Neural-network predictions for known or invented materials (not first-principles results).

| compound | space group | case | method | remark | result |
|---|---|---|---|---|---|
| Np5Co6Ni4Ge10 | Fmm2 | - | ML-r2SCAN meta-GGA | - | predicted bandgap energy 0.00 eV |
| monoclinic SrPtS$_2$O$_8$ | C2/m, #12 | (001) face | ML-r2SCAN meta-GGA | - | VBM depth below vacuum 3.93 eV |
| orthorhombic GaIn$_2$AsSe$_3$ | P222$_1$, #17 | - | ML-r2SCAN+rVV10 | - | E$_{form}$ -0.59 eV per atom |
| monolayer Bi2Se3 on Sb(01-12) | - | - | ML-r2SCAN+rVV10 with HSE06 band edges | this method failed a lab check | Schottky barrier to the conduction band -0.73 eV |
| monoclinic GaLaLiBO$_5$ | C2, #5 | - | ML-r2SCAN meta-GGA | - | valence-band hole effective mass 2.72 m₀ |
| a-Be$_{0.9}$Ti$_{0.1}$O$_{1.1}$/InAs | - | - | ML-r2SCAN with hybrid band edges | a learned potential made the glass; this method failed a lab check | conduction band discontinuity (barrier for electrons) 3.46 eV |
| MgCdZn2Te4 | I-42m | Li on Zn's site | ML-r2SCAN+rVV10 with HSE06 band edges | further charges may be stable | (1+/0) charge transition level above the VBM 0.06 eV |
| CuPd (110) deposited on zinc blende-structured BP (110) | - | - | ML-r2SCAN+rVV10 with HSE06 band edges | - | Schottky barrier to the conduction band 1.36 eV |
| Al8SbP7 | P-1 | - | ML-r2SCAN meta-GGA | - | shear modulus 46.3 GPa |
| a-SiO$_2$/(Tm,Ca)O$_x$/a-HfO$_2$ (Tm:Ca = 75:25 in the interlayer) | - | - | ML-r2SCAN meta-GGA | a learned potential made the glass; this method failed a lab check; the HfO2 is largely crystalline | V$_{th}$ shift -0.433 V |
| monoclinic In$_2$ScTlTe$_6$ | C2/m, #12 | (101) face | ML-r2SCAN meta-GGA | - | surface formation energy 0.18 J m-2 |
| SrPd$_5$ (10$\bar{1}$0) [P6/mmm]/Ba$_3$As$_{14}$ (010) [P2$_1$/c] junction | - | - | ML-r2SCAN+rVV10 | this method failed a lab check | work per unit area to separate the interface into two free surfaces 2.39 J m-2 |